Within ML-HSE06, Si2Br3Cl3F2 (I-42m) is found to have a predicted bandgap of 6.14 eV. Within ML-HSE06, Ba3Nb4Te12 (Immm) is found to have a predicted bandgap of 0.00 eV. Ac3AsSe3 (R3c) was studied in ML-HSE06, where its predicted bandgap equals 1.78 eV. Cr3Co2Ag4Sb6O22 (P3) was studied in ML-HSE06, where its predicted bandgap equals 1.98 eV.